Predictions of a model fitted to DFT (not first-principles results):

[ML-DFT-r2SCAN] TiIr/CdTe (001) stack: interfacial energy per unit area (γ_int) = 0.8 J/m²
[ML-DFT-r2SCAN] MoInAg2O5 (P2/c): estimated band gap Eg = 0.2 eV
[ML-DFT-HSE06] TiSn7O8(SO4)8 (P-1), Mg on Sn's site (remark: further charges may be stable): (0/−) thermodynamic transition level above the valence band edge = 1.0 eV
[ML-r²SCAN with HSE06 band edges] V2Ga5/Si (001) stack (remark: this method failed a lab check): ΦBn = 0.5 eV
[ML-DFT-r2SCAN] Zr3NpH4 (Amm2): shear modulus = 40 GPa
[ML-DFT-r2SCAN] NiNd2Te2O8 (P-1): CBM effective mass = 2.4 m_0
[ML-RPBE] (01-12)-oriented Sc3AsNb2 surface (R-3m): RPBE ΔE_ads(*O) = -3.3 eV
[ML-r²SCAN+rVV10] CuFrBr3 (I4/mmm): E_f = -1.1 eV atom⁻¹
[ML-DFT-r2SCAN] ordered Sr0.5Ca0.5Ag2In (Pm-3n): bare plasma frequency ωpl = 5.3 eV
[ML-DFT-r2SCAN] Au8Ag4Ni6Cu9 (Fmm2): bare plasma frequency ωpl = 5.0 eV
[ML-r²SCAN with HSE06 band edges] Hf3Lu4O12 (P-1), F dopant on an O site (F_{O}) (remark: further charges may be stable): (+/0) thermodynamic transition level above the valence band edge = 5.3 eV
[ML-DFT-r2SCAN] (20-1)-oriented Ag4Sc3AlSe8O32 surface (C2/m): E_vac − E_VBM = 6.3 eV